Rough figures, taken from calculations and perturbed at random.

In approximate r2SCAN, the migration barrier within the (0 0 1) plane associated with C migration by the vacancy mechanism in La2O3 (P-3m1, hexagonal, on O's site, paired with a vacancy of O, charge 0) is about 1.33 eV.
For the Ag(111)–monolayer GaS interface, we find the approximate r2SCAN+rVV10 energy per unit area to separate the interface into unrelaxed slabs to be 1.18 J/m2.
The value we adopt for the approximate HSE06 E_bind for n-type limit, EF = Ec (positive means attraction) of N on O's site next to Si on Al's site in θ-Al2O3 (C2/m) is about 0.30 eV.
The value we adopt for the approximate r2SCAN (VASP, relaxed, spin orbit: False) energy change on segregation from the bulk of Sn substituting for Si in atomic layer 1 of the interface between amorphous Zr0.50Si0.50 and Si (site 1, coordinated by 1 Zr and 4 Si, sample 1) is about -0.52 eV.
For the trap level Et − Ev (0/−1) of the calcium–vacancy complex (Ca_Ga–V_Ga) in beta-Ga2O3 (remark: Ca_Ga–v_Ga(0) can rearrange into a lower defect; Ca_Ga–v_Ga can rearrange into a lower defect), approximate HSE06 yields 1.47 eV.
Modelling Ge/Zn0.625Cd0.375S0.375Se0.625 on GaAs(110) (remark: this method failed a lab check: barrier for electrons) with approximate HSE06 with spin–orbit coupling, one finds that the conduction-band offset (Zn0.625Cd0.375S0.375Se0.625 minus Ge) is -0.32 eV.
Property: valence-band offset (ZrSe3 minus WS2); system: a bilayer with WS2 on top of ZrSe3 (remark: this method failed a lab check: barrier for holes); approximate r2SCAN+rVV10 with HSE06 band edges value: about 0.30 eV.
Applied to P21/c La2SiO5(100) on C2/c Nb2O5(111), approximate r2SCAN+rVV10 with HSE06 band edges gives the valence-band offset (La2SiO5 minus Nb2O5) as about 0.6 eV.
[approximate PBE0] The trap level Et − Ev (+3/+2) for an oxygen divacancy (V_O–V_O) in bixbyite Sc2O3 is about 3.44 eV.
